ML-r2SCANh predicts that Th2SiTe2 (No. 164) has an electronic permittivity of 12.6. ML-r2SCAN+rVV10 gives a-(SiO2)0.698(La2O3)0.13(HfO2)0.118(B2O3)0.053 (remark: a learned potential made the glass) a density of 3.95 g/cm³. ML-r2SCAN+rVV10 with HSE06 band edges predicts that Pm-3m BaZrO3(100) on C2/m As2Te3(001) has a valence offset (film less substrate) of -1.97 eV. ML-r2SCAN gives the Mo_Ru–Ru_Mo double antisite in MoRu (No. 51) (charge: 0) an energy to exchange two nearby atoms of 0.17 eV. ML-r2SCAN predicts that Fe2Cu2Au (No. 127) has a plasma frequency of 5.09 eV. ML-r2SCAN gives Ag3GeSe2S2 (C2) a shear modulus of 11.1 GPa. ML-r2SCAN predicts that Be5Te4S(105) surface (No. 71) (from the bulk band edges) has an ionization energy of 5.25 eV. ML-r2SCAN predicts that MgFeP(110) surface (No. 217) has a work function of 3.52 eV. ML-HSE06 gives P substituting for Se in TlPt2Se3 (No. 164) (remark: further charges may be stable) a transition level above valence band (+1/0) of 0.08 eV. ML-r2SCAN with HSE06 band edges gives Ta substituting for Tc in TcO2 (technetium(IV) oxide) (No. 61) (remark: further charges may be stable) a transition level above valence band (0/-1) of 1.43 eV. ML-r2SCAN+rVV10 with HSE06 band edges predicts that the La(111)/Al-terminated LiAlO2(101) interface has an electron barrier of 2.13 eV. ML-r2SCAN+rVV10 gives Rb3K2GaI6 (C2/m) an electron effective mass of 0.78 electron masses. ML-HSE06 predicts that C8H10BrNO(101) surface (No. 2) (from the bulk band edges) has an ionization energy of 6.22 eV. ML-r2SCAN gives YSc2AgN (No. 123) a shear modulus of 64 GPa. ML-r2SCAN+rVV10 gives Cd2PoSe (P-4m2) a bulk modulus of 43.9 GPa. ML-r2SCAN+rVV10 with HSE06 band edges gives tetragonal ZrSiSe(001)/monoclinic AlWO4(20-1) (remark: this method failed a lab check) an electron barrier of 0.22 eV.